Compound  Symmetry  Method  Remark  Highest-frequency Γ mode without LO–TO splitting [cm^-1]
tetragonal strontium gallium aluminum oxide Sr2GaAlO4  I-4  ML-r²SCAN  without LO-TO splitting  797
tetragonal lithium zirconium telluride Li4ZrTe4  P42/m  ML-r²SCAN+rVV10  without LO-TO splitting  378
Sr3Mg2O6  R-3c  ML-r²SCAN+U  without LO-TO splitting  667
rhombohedral lanthanum neodymium cobalt oxide La3NdCoO6  R-3c  ML-r²SCAN+U  without LO-TO splitting  524
monoclinic Cu2ZnGeSe2S2  C2  ML-r²SCAN  without LO-TO splitting  347
trigonal copper magnesium selenide Cu2MgSe2  P-3m1  ML-r²SCAN+rVV10  without LO-TO splitting  251
KLaCdHgTe2S2  R-3m  ML-r²SCAN+rVV10  without LO-TO splitting  277
orthorhombic CuSi2N3  Pmm2  ML-r²SCAN  without LO-TO splitting  1053
NaInP2O7  P21  ML-HSE  without LO-TO splitting  1239
monoclinic beryllium titanate  P21/m  ML-r²SCAN  without LO-TO splitting  963
orthorhombic dibismuth trimolybdenum dodecaoxide  Pba2  ML-r²SCAN  without LO-TO splitting  982
cubic cerium thorium oxide CeThO4  Fd-3m  ML-HSE  without LO-TO splitting  556
Na5Li10Ge6F39  P1  ML-r²SCAN  without LO-TO splitting  684
monoclinic bismuth lanthanum sulfide BiLa3S6  P21/m  ML-r²SCAN  without LO-TO splitting  313
tetragonal Sr5Al4Bi2Se7O7  I-4  ML-r²SCAN  without LO-TO splitting  796
monoclinic barium strontium magnesium fluoride BaSrMg3F10  P21/c  ML-r²SCAN  without LO-TO splitting  553
triclinic Sn(AsF6)2  P-1  ML-r²SCAN+rVV10  without LO-TO splitting  725
trigonal lead magnesium chromium oxide PbMgCr2O8  P-3m1  ML-r²SCAN  without LO-TO splitting  1005
monoclinic Sr2SnSiAs4  C2/c  ML-r²SCAN  without LO-TO splitting  394
orthorhombic strontium mercury arsenide Sr2HgAs2  Cmc21  ML-r²SCAN+rVV10  without LO-TO splitting  187
P3NO10  P4/n  ML-r²SCAN+rVV10  without LO-TO splitting  1553
trigonal Zn2GeAuO3  P31  ML-r²SCAN  without LO-TO splitting  767
trigonal barium silver telluride BaAg2Te2  P-3m1  ML-r²SCAN+rVV10  without LO-TO splitting  124
monoclinic bismuth titanium oxide Bi2TiO5  C2/c  ML-r²SCAN  without LO-TO splitting  827